{"compound": "Pd6Al17La6", "space_group": "R32, #155", "method": "ML-DFT-r2SCAN", "formation energy per atom [eV per atom]": -0.7}
{"compound": "Sn(110)/Zr2Se(010) junction", "method": "ML-r²SCAN+rVV10", "remark": "this method failed a lab check", "interface separation energy [J m-2]": 2.4}
{"compound": "Si0.3125Ge0.6875/Si0.78125Ge0.21875 on Si(110)", "method": "ML-HSE06 + SOC", "remark": "this method failed a lab check", "conduction-band offset (Si0.78125Ge0.21875 minus Si0.3125Ge0.6875) [eV]": -0.1}
{"compound": "BaNd4Os5Mn15", "space_group": "I4", "method": "ML-DFT-r2SCAN", "bulk modulus K [GPa]": 80}
{"compound": "V3S(100) on a BP(110) substrate", "method": "ML-r²SCAN+rVV10 with HSE06 band edges", "remark": "this method failed a lab check", "electron injection barrier [eV]": 1.2}
{"compound": "Bi3Se4(0001) on an InS(010) substrate", "method": "ML-r²SCAN+rVV10 with HSE06 band edges", "remark": "this method failed a lab check", "electron injection barrier [eV]": 0.5}
{"compound": "Mo2N/6H-SiC(0001) Schottky contact", "method": "ML-r²SCAN with HSE06 band edges", "remark": "this method failed a lab check", "electron injection barrier [eV]": 1.2}
{"compound": "CuAl2(101) on an Au2O3(100) substrate", "method": "ML-r²SCAN+rVV10 with HSE06 band edges", "remark": "this method failed a lab check", "electron injection barrier [eV]": 1.0}
{"compound": "La2Zn4Si2RuO13", "space_group": "R-3", "method": "ML-DFT-HSE06", "predicted Eg [eV]": 2.2}
{"compound": "Ag4Th5Nd5", "space_group": "C2, #5", "method": "ML-DFT-r2SCAN", "bulk modulus K [GPa]": 53}
{"compound": "Ca2Zn5Ga", "space_group": "Cmcm", "method": "ML-DFT-r2SCAN", "free-carrier plasma frequency [eV]": 4.0}
{"compound": "MoOF2", "space_group": "I4/mcm, #140", "method": "ML-DFT-HSE06", "predicted Eg [eV]": 0.3}
{"compound": "VAg3Te4", "space_group": "P-43m, #215", "system": "temperature: 300", "method": "ML-r²SCAN+rVV10", "average LTC at 300 K excluding isotope scattering, from r2SCAN Boltzmann transport calculations [W m-1 K-1]": 1.6}
{"compound": "interface of InxGa1−xAs (x = 0.3125) with ZnS1−xSex (x = 0.625), pseudomorphic on GaAs(001)", "method": "ML-HSE06 + SOC", "remark": "this method failed a lab check", "conduction-band offset (ZnS0.375Se0.625 minus In0.3125Ga0.6875As) [eV]": 0.5}
{"compound": "SiN2", "space_group": "Pa-3, #205", "system": "Sb atom occupying a N lattice site (Sb_N)", "method": "an ML model of the study of a defect (r²SCAN, against HSE06's band edges)", "remark": "further charges may be stable", "formation energy of the defect with the Fermi level at mid-gap, under growth conditions that favour it [eV]": 8.1}
{"compound": "(120)-oriented TaInN surface", "space_group": "Pmm2, #25", "method": "ML-DFT-r2SCAN", "WF [eV]": 3.9}
{"compound": "AgInSe2(110)/RuAl(110) junction", "method": "ML-r²SCAN+rVV10", "remark": "this method failed a lab check", "interface separation energy [J m-2]": 2.1}
{"compound": "La6Bi5Te", "space_group": "C2/m", "system": "(131) surface", "method": "ML-r²SCAN+rVV10", "WF [eV]": 3.4}
{"compound": "amorphous Sb21Ga22Se42Te15", "method": "ML-r²SCAN+D3", "remark": "a learned potential made the glass", "predicted bandgap energy with band tails omitted [eV]": 1.5}
{"compound": "Fm-3m Ag(110) on P63mc AlN(10-10)", "method": "ML-r²SCAN+rVV10 with HSE06 band edges", "remark": "this method failed a lab check", "electron injection barrier [eV]": 3.1}
{"compound": "CoSn2(110) on an YNbO4(010) substrate", "method": "ML-r²SCAN+rVV10 with HSE06 band edges", "remark": "this method failed a lab check", "electron injection barrier [eV]": 0.8}
{"compound": "Hg2YLaCa2Sb2O12", "space_group": "P2_12_12_1, #19", "system": "300 K", "method": "ML-r²SCAN+U", "lattice thermal conductivity κ_pure of isotopically pure material [W m-1 K-1]": 1.6}
{"compound": "Ba9As2Se6", "space_group": "Pnnm, #58", "method": "ML-DFT-HSE06", "predicted Eg [eV]": 1.4}
{"compound": "Cu3PSe4", "space_group": "I-42m", "system": "Mg on Cu's site", "method": "ML-DFT-HSE06", "remark": "further charges may be stable", "(+/0) level relative to the valence band maximum [eV]": 0.9}